Wherever a method is named below, the value is a machine-learned estimate of what it would give, not a calculation or measurement. Some random noise has been added.

When an overlayer of Fe(110) on Pd-terminated PdCoO₂(0001) with 3/4 ML of manganese at the buried interface (remark: this method has passed no lab check, and failed one on pairs that react) is treated with ML-predicted r²SCAN+rVV10, the relaxed adhesion energy (work per area to split the interface, minimized over which surface keeps the impurity) is 5.7 J/m².
The value we adopt for the ML-predicted r²SCAN interfacial segregation energy (energy at the preferred interface site, taking the semiconductor interior as zero) of an interstitial tungsten atom at the interface of Sr (fcc) on Si(111) (remark: an idealized interface) is -1.1 eV.
Evaluating the segregation energy per atom (most stable interface position minus a position inside the semiconductor) for a single platinum interstitial at the interface between Hf and Si(001) (remark: an idealized interface) with ML-predicted r²SCAN gives -3.6 eV.
Q: What is the ML-predicted r²SCAN bulk-to-interface segregation energy for an extra manganese atom between lattice sites at the plane of contact between Pd₃Sn (relaxed from COD 9004160) and SiGe(001) (remark: an idealized interface)? A: -1.71 eV.
Note on a pair made of strontium at the indium position and bismuth at the indium position (SrIn–BiIn) in zinc-blende InP (F-43m, No. 216): binding energy (isolated defects minus complex) for neutral pair from neutral constituents with ML-predicted HSE06 is about 1.5 eV.
Modelling a substitutional magnesium atom at the Nb₃Ge/Si(111) interface (remark: an idealized interface) with ML-predicted r²SCAN, one finds that the segregation energy per dopant atom is about -3.6 eV.
The relaxed film-substrate work of separation obtained with ML-predicted r²SCAN+rVV10 for TiN(001) on Si₂N₂O(110) with chlorine at a coverage of 0.50 ML trapped beneath the film (remark: this method failed its lab check) is 0.95 J/m².
The ML-predicted HSE06 data give the E_bind (> 0 is attractive) for neutral defects for a complex of substitutional Ta on the N site and an interstitial Ta atom (Ta(N)–Ta(i)) in disilicon dinitride oxide (Cmc21, no. 36) as 1.42 eV.
When the Ca–S complex (Ca_Ge–S_i) in α-Ge is treated with ML-predicted HSE06, the complex binding energy for neutral defects (positive = bound) is about 1.77 eV.
Density functional theory with ML-predicted HSE06 puts the pair binding energy for neutral defects (energy released on pairing) for the Cr–Fe complex (Cr(Ge)–Fe(i)) in zinc-blende Si0.5Ge0.5 (modeled as an ordered alloy) at 2.3 eV.
Modelling the Mo(110)/Hf-terminated SrHfO₃(101) stack with carbon at an areal density of 3.0 nm^-2 between the layers (remark: not checked against measurements) with ML-predicted r²SCAN, one finds that the separation energy per unit area (after relaxation, impurity kept on the side that minimizes the energy) is 1.2 J/m².
In ML-predicted r²SCAN, the relaxed work of adhesion associated with the interface between Al(111) and Nb-terminated NbB₂(0001) containing 13.7 chromium atoms per square nanometre (remark: not checked against measurements) is about 4.27 J/m².
For the binding energy (neutral pair from neutral constituents, positive if bound) of a complex of Sc in an interstitial position and Re substituting for Ge in zinc blende SiGe (an ordered alloy), ML-predicted HSE06 yields 2.2 eV.
